Surrogate-model predictions

A complex of substitutional Be on the Si sublattice and F substituting for O in orthorhombic Si2N2O was studied in estimated HSE06, where its binding energy evaluated at mid-gap equals 3.24 eV.

Within ML-predicted HSE06, Al on Ga's site next to Cu on Ga's site in wurtzite GaN is found to have a Fermi-level-dependent binding energy at the conduction band's bottom of 0.02 eV.

Within ML-predicted HSE06, the nearest-neighbour configuration of Ag at a site normally held by Si and the V_Si defect in diamond cubic Si (Fd-3m) (remark: shallow levels aren't counted) is found to have a ε(+1/0) referenced to the valence band edge of 0.14 eV.

Within ML-predicted HSE06, the Zr-on-Ti substitution adjacent to a single Zr atom replacing Ti in anatase TiO2 is found to have a binding energy, neutral complex from neutral partners of -0.06 eV.